Learned estimates of DFT results for real and hypothetical materials.

We ran ML-r²SCAN+rVV10 on Sn(101) [I4<sub>1</sub>/amd] deposited on LaNi<sub>2</sub>(111) [Fd-3m] (remark: this method failed a lab check) and found that its work of separation is 2.37 J/m².